Task: estimate the ML-r2SCAN+rVV10 result for the Ti3C2Cl2–single-layer HfSe2 interface.
Answer: unrelaxed work of separation 0.2 J/m²

Q: What does an ML model of a learned potential give for Si0.57Y0.24Al0.12Ti0.07O1.17N0.43 glass?
A: The density is 3.4 g/cm³.

Task: estimate the ML-r²SCAN result for the La6Al7CoCu4(30-31) surface (space group #191).
Answer: work function 3.2 eV

Task: estimate the ML-r2SCAN+U result for Zn3Cu2Pt5O10 (space group C2/c).
Answer: bulk modulus 181 GPa

Task: estimate the ML-r²SCAN result for Sr2Si5O12 (space group #46) (remark: without LO-TO splitting).
Answer: highest zone-center phonon 1163 cm-1

Q: What does ML-r²SCAN give for the (230) surface of Ag2ZnSiSe4 (space group Pmn21)?
A: The surface energy is 0.2 J/m2.

Q: What does ML-r²SCAN give for an Al3Ir electrode on a-HfO2 (remark: a learned potential made the glass)?
A: The unrelaxed work of separation is 2.2 J/m².

Task: estimate the ML-r²SCAN result for non-crystalline Fe80La20 (remark: a learned potential made the glass).
Answer: formation energy 0.1 eV/atom

Task: estimate the ML-r²SCAN result for a neutral Va_{O} center in Sr8LaHf3V6O27 (space group #22) (O-rich regime).
Answer: formation energy 5.1 eV

Task: estimate the ML-r2SCAN+rVV10 result for ZnO-TeO2-La2O3 glass (molar ratio 51.3:41.7:7) (remark: a learned potential made the glass).
Answer: density 5.7 g/cm³

Q: What does ML-r²SCAN give for the (10-1) surface of Nb4Cr2Ga3C3 (space group C2/c)?
A: The work function is 4.0 eV.

Q: What does ML-r²SCAN give for a neutral Va_{Pd} center in Cs6PdH2 (space group #164) (Pd-rich regime)?
A: The formation energy is 0.6 eV.

Task: estimate the ML-PBEsol+SOC result for Cu3GeTe2C4 (space group F-43m).
Answer: resistivity at 300 K 25 μΩ cm

Task: estimate the ML-r²SCAN result for AgTaSi2O7 (space group #100).
Answer: static dielectric constant 11

Task: estimate the ML-r2SCAN+rVV10 with HSE06 band edges result for a BiOBr(001) [P4/nmm]/CuPN2(100) [I-42d] heterostructure.
Answer: valence offset (film less substrate) -1.9 eV

Task: estimate the ML-r²SCAN result for a neutral Va_{Tl} center in ordered Hf0.5Ti0.5Tl (space group #139) (Tl-rich regime).
Answer: formation energy 1.3 eV